Compound & Space group & Case & Functional & Median MFP of heat-carrying phonons [nm] \\
\hline
BaIn2As2 & P21/c & at 300 K & ML-r²SCAN+rVV10 & 41 \\
CsNaHgF$_6$ & P312 & at 300 K & ML-DFT (r2SCAN) & 6.7 \\